A fitted model's guesses for real and hypothetical materials.

Calculations on YCa3Sb3 (yttrium calcium antimonide) (R-3) with ML-DFT-r2SCAN yield a hole mass (in the ab plane) of 0.99 m_e.
With ML-DFT-r2SCAN, we obtain for Y2Sc4Zn3Fe3C3 (P3m1) a resistivity times mean free path of 34.7 ×10⁻¹⁶ Ω m².
Calculations on Mg3TeS2 (Immm) with ML-DFT-r2SCAN yield a Debye temperature of 423 K.
Calculations on RaLaCuTe3 (radium lanthanum copper telluride) (Cmcm) with ML-r2SCAN+rVV10 yield an elastic constant (C33) of 74 GPa.
With ML-r2SCAN+rVV10 shifted to the HSE06 gap, we obtain for RbLiCeCl6 (rubidium lithium cerium chloride) (P-31c) a birefringence at 589 nm of 0.026.
Calculations on Mn incorporated on the vanadium sublattice in V2O5 (divanadium pentoxide) (Cc) (at the chemical potential limit most favorable to the defect) with ML-r2SCAN with HSE06 band edges (remark: further charges may be stable) yield a formation energy with Fermi level at valence band top (charge +1) of 0.09 eV.
With ML-DFT-r2SCAN, we obtain for IrAsSe (P213) an electronic polarisability of 10.7 Å³ per formula unit.
With ML-r2SCAN+rVV10, we obtain for Ag3CuGa4Te8 (silver copper gallium telluride) (P1) (temp. 300 K) a median speed (heat carriers) of 1.71 km/s.